Calculated results with some random noise added

approximate HSE06 predicts that Ge on Ga's site next to interstitial N in wurtzite GaN (P63mc) has a binding energy (positive if they attract) (Ge_Ga(+1) + N_i(0) → Ge_Ga–N_i(+1)) of 0.19 eV.

approximate HSE06 predicts that a vacancy on the Hf sublattice adjacent to the W-on-Hf substitution in monoclinic HfO2 (remark: W_Hf–v_Hf can rearrange into a lower defect) has a E_C − ε(-2/-3) of 1.48 eV.